formula  theory  remark  n-type barrier height [eV]
single-layer GeSe contacted by Fe(100)  ML-r2SCAN+rVV10 with HSE06 band edges  this method failed a lab check  0.92
single-layer WSi2N4 contacted by RuO2(110)  ML-r2SCAN+rVV10 with HSE06 band edges  this method failed a lab check  2.06
single-layer SnS2 contacted by VN(100)  ML-r2SCAN+rVV10 with HSE06 band edges  this method failed a lab check  0.14
monolayer BiOI on Ta(110)  ML-r2SCAN+rVV10 with HSE06 band edges  this method failed a lab check  -0.63